ML-hybrid DFT (HSE06) predicts that monoclinic SnGe₂O₆ (P2/c, no. 13) has a predicted bandgap energy of 3.7 eV.